ML-r2SCAN+rVV10 gives the neutral point defect V_Se in tantalum nickel iridium selenide (Ta4Ni7Ir7Se2) (Immm) (Se-rich) an energy of formation of 1.93 eV.
ML-r2SCAN+rVV10 gives cesium lead tin telluride (Cs2PbSnTe4) (Pnnm) a B0 of 17.7 GPa.
ML-hybrid DFT (HSE06) predicts that francium cobalt oxide (Fr6Co2O5) (P42/mnm) has a high-frequency dielectric constant of 3.65.
ML-DFT (r2SCAN) gives LiBa2(CN2)I3 (Fd-3m) a hole effective mass mp* of 3.18 m_e.
ML-DFT (r2SCAN) predicts that the (100) facet of nickel aluminum oxide (NiAl4O7) (C2/c) has an E_vac − E_VBM of 6.72 eV.
ML-r2SCAN+D4 gives scandium gallium sulfide (ScGaS3) (Pnma) a B0 of 36.4 GPa.
ML-DFT (r2SCAN) gives the neutral point defect V_Pd in Ba9Mg6Nb4Pd2Pt (P4/mmm) (Pd-rich) an energy of formation of 1.89 eV.
ML-DFT (r2SCAN) gives rubidium beryllium phosphide (Rb4BeP2) (R-3m) a conduction-band effective mass of 0.31 m_e.
ML-r2SCAN with HSE06's shift predicts that glassy Ag25In19Se56 (remark: a learned potential made the glass; this method failed a lab check) has a predicted Tauc band gap of 0.86 eV.
ML-r2SCAN+rVV10 predicts that glassy Sn0.43Mg0.33Al0.24O1.55 (remark: a learned potential made the glass) has a modulus of elasticity in tension of 136 GPa.
ML-DD-RSH-CAM predicts that the point defect Ni_Nb in silver niobium sulfide (Ag3NbS4) (P-43m) (remark: further charges may be stable) has a (-/0) charge transition level above the VBM of 0.86 eV.
an ML model of a dielectric-dependent hybrid+SOC gives the β-Al0.5In0.25Ga1.25O3/β-Al0.75Ga1.25O3 heterojunction, pseudomorphic on β-Al1.25Ga0.75O3(010) (remark: this method failed a lab check) a valence band offset Ev(β-Al0.5In0.25Ga1.25O3) − Ev(β-Al0.75Ga1.25O3) of 0.15 eV.
ML-DFT (r2SCAN) gives Zr3BN5 (P4/ncc) a conduction-band effective mass of 0.82 m_e.
ML-DFT (r2SCAN) gives YAg2In (Fm-3m) a B0 of 85 GPa.
ML-DFT (PBEsol) predicts that La2CeHoTi2O10 (P21) has a formation energy per atom of -3.47 eV per atom.
ML-DFT (r2SCAN) gives the CdTe (001)–PdGa interface an interfacial energy γ of 0.86 J/m2.
ML-r2SCAN+rVV10 with HSE06 band edges predicts that a hexagonal C (0001) contact on Cu3TaS4 (110) (remark: this method failed a lab check) has a Schottky barrier Φn of 2.09 eV.
ML-r2SCAN+U predicts that CaN2O(AsO4)2 (Pnma) (at 300 K) has a κ_lat without phonon-isotope scattering of 1.00 W/m-K.
ML-DFT (r2SCAN) predicts that a neutral Ga vacancy in Y5Ag2Ga2 (Cmce) (Ga-rich) has an energy of formation of 2.06 eV.
ML-DFT (r2SCAN) predicts that the (21-30) facet of Hf-Ta compound HfTa2 (P63/mmc) has a work function of 3.72 eV.
ML-DFT (r2SCAN) gives the ZnTe (110)–ScB2 interface an interfacial energy γ of 1.07 J/m2.
ML-DFT (r2SCAN) predicts that K2Cr3Hf4Si3O24 (R32) has a high-frequency dielectric constant of 3.21.
ML-DFT (r2SCAN) predicts that the (110) facet of MoOF4 (molybdenum oxytetrafluoride) (I4) (from the bulk band edges) has an E_vac − E_VBM of 10.39 eV.
ML-DFT (r2SCAN) predicts that an Au3Ru/amorphous SiO2 gate stack (remark: a learned potential made the glass; this method failed a lab check) has an EWF of 4.80 eV.
ML-DFT (r2SCAN) gives amorphous Si69Ta24W7 oxide (remark: a learned potential made the glass) a static k value of 6.20.
ML-r2SCAN+rVV10 predicts that 2L-CuC2S2O6F6 (remark: this method failed a lab check) has an interlayer separation energy of 0.162 J/m2.
ML-DFT (r2SCAN) gives CaSr3As6O18Br2 (P1) a modulus of rigidity of 28.4 GPa.
ML-hybrid DFT (HSE06) gives sodium strontium niobium oxide (NaSr5NbO9) (C2/c) a high-frequency dielectric constant of 3.37.
ML-hybrid DFT (HSE06) predicts that the point defect Sr_Ag in AgAlS2 (silver aluminium sulfide) (I-42d) (remark: further charges may be stable) has a (0/+) charge transition level above the VBM of 3.15 eV.
ML-PBEsol+U predicts that strontium iron tungsten oxide (SrFe4WO10) (Cmcm) has a high-frequency dielectric constant of 6.08.
ML-hybrid DFT (HSE06) gives RbAgSnSeS2 (P21/m) a predicted Eg of 1.75 eV.
ML-r2SCAN+rVV10 gives thallium barium sulfide (Tl4BaS7) (Pmn21) a conduction-band effective mass of 0.39 m_e.